ML estimates for known or invented materials (not first-principles results)

When ZrO2 with a crystalline CuRh overlayer is calculated with ML-r2SCAN (remark: a learned potential made the glass), the ideal work of separation with unrelaxed surfaces is 1.26 J m⁻².